formula & space group & system & method & remark & result \\
\hline
monoclinic PtY$_2$Se$_4$ & P2$_1$/c & - & ML-r2SCAN+rVV10 & - & bulk modulus K 71 GPa \\
Ca-terminated orthorhombic perovskite-type CaTiO$_3$(010) covered by Ga(010) & - & - & ML-r2SCAN+rVV10 with HSE06 band edges & - & n-type SBH 0.67 eV \\
amorphous 81.7SiO$_2$-11.8La$_2$O$_3$-6.5B$_2$O$_3$ (mol%) & - & - & ML-r2SCAN+rVV10 & a learned potential made the glass & Young's modulus 61 GPa \\
film of a-Ta$_{0.9}$La$_{0.1}$O$_{2.4}$ on Ge & - & - & ML-r2SCAN with hybrid band edges & a learned potential made the glass; this method failed a lab check & electron injection barrier 1.73 eV \\
VB$_2$(10$\bar{1}$1) deposited on ZnSiO$_3$(110) & - & - & ML-r2SCAN+rVV10 with HSE06 band edges & this method failed a lab check & n-type SBH 1.88 eV \\
rhombohedral Sn$_4$Pt$_2$Cr & R$\bar{3}$m & - & ML-DFT (r2SCAN) & - & plasma frequency 4.48 eV \\
orthorhombic Cd$_4$SeS$_3$ & Pmn2$_1$ & point defect $\mathrm{Va_{Cd}}$, in the growth environment that most promotes this defect & ML-r2SCAN+rVV10 with HSE06 band edges & further charges may be stable & formation energy with the Fermi level at midgap 2.12 eV \\
rhombohedral Al$_7$Ir$_3$Mn & R$\bar{3}$c & - & ML-DFT (r2SCAN) & - & rigidity modulus 86 GPa \\
Nd2O2(CO3) & Cmcm & (110) surface & ML-DFT (r2SCAN) & 4f levels left out & IP 6.36 eV \\
cubic PtBi$_{12}$O$_{20}$ & I23 & point defect $\mathrm{Cl_{O}}$, in the growth environment that most promotes this defect & ML-r2SCAN with HSE06 band edges & further charges may be stable & formation energy with the Fermi level at midgap 1.53 eV \\
monoclinic dicalcium uranate (Ca$_2$UO$_5$) & C2/c & (100) facet, from the bulk band edges & ML-hybrid DFT (HSE06) & - & IP 5.78 eV \\
C24H36N2O6 & P-1 & N and O on each other's sites, charge: 0 & ML-r2SCAN+rVV10 & - & E$_f$ (close antisite pair) 2.14 eV \\
O-terminated diamond(111) with a TiIr$_3$ overlayer & - & - & ML-r2SCAN with HSE06 band edges & this method failed a lab check & n-type SBH 3.77 eV \\
tetragonal RaGeCl$_2$I$_2$ & P4mm & (110) facet & ML-DFT (r2SCAN) & - & IP 6.06 eV \\
monoclinic Ti$_2$Sc$_2$N$_3$ & C2/m & - & ML-r2SCAN, quasi-harmonic to first order & - & mean linear thermal expansion coefficient at 300 K from r2SCAN 6.7 ppm/K \\
amorphous Si57Al18B19Mo6 oxide & - & - & ML-DFT (r2SCAN) & a learned potential made the glass & total dielectric constant (electronic + ionic) 4.45 \\